Estimates only: a machine-learned model predicted what each named method would give, and no value below is a calculation or measurement. Some random noise has been added.

With the ML-DFT-HSE06 functional, the neutral-interstitial binding energy for a vacant site bordered by four Se in substitutional positions in diamond cubic Si after capturing interstitial iron works out to about 0.7 eV.
Method: ML-DFT-HSE06; property: interstitial trapping energy; structure: a single gold interstitial bound to a cluster of three Si substituted next to a vacancy in diamond-cubic Ge (Fd-3m) (remark: all defects neutral); value: 4.90 eV.
Note that the ML-DFT-HSE06 total cluster binding energy for a vacancy decorated with one P and two Ge on adjacent substitutional sites in diamond cubic elemental silicon (No. 227) (remark: all defects neutral) is about 2.5 eV.
Next is the silver–titanium complex (Ag_Ge–Ti_Ge) in α-Ge, where ML-DFT-HSE06 puts the pairing energy (neutral pair from neutral constituents, positive = bound) at 0.7 eV.
Result for Pd on Ge's site next to Te on Ge's site in diamond-cubic Ge (Fd-3m), ML-DFT-HSE06 level, binding energy (positive if they attract) (between neutral defects): 1.7 eV.
The ML-DFT-HSE06 number for the binding energy (positive if they attract) (between neutral defects) of the La-Mg pair (LaGe–MgGe) in zinc-blende SiGe (atomically ordered alloy) is about 1.5 eV.
The ML-DFT-HSE06 functional places the binding energy (positive if they attract) (between neutral defects) for the As-Ru pair (As_Ge–Ru_Ge) in Ge at about 1.3 eV.
Property: neutral-interstitial binding energy; system: the complex formed when iron at an interstitial site joins a cluster of one P substituted next to a vacancy in diamond cubic Si (Fd-3m); ML-DFT-HSE06 value: 4.2 eV.
Result for one tungsten atom in an interstitial position held at a monovacancy with two N substituted in its first shell in diamond-cubic Ge (Fd-3m), ML-DFT-HSE06 level, attachment energy (one extra neutral interstitial joining a neutral cluster, positive if bound): 4.98 eV.
For the trapping energy (energy released when the neutral cluster binds one more neutral interstitial) for the H_i defect added to a monovacancy with four In substituted in its first shell in diamond-cubic Ge (Fd-3m), the ML-DFT-HSE06 value is 1.4 eV.
